Estimates, from a fitted model

ML-estimated Debye temperature [K]:
Ta₁.₂₅Ru₀.₇₅: 328
P₀.₂₅N₀.₇₅: 489
Mg2B4Os2Pd5: 336
CaNi₂Sb₂: 255
AlGe: 349
SmIr: 202
SbFe₂ [P6₃/mmc]: 258
Nb₀.₆Ta₀.₄: 256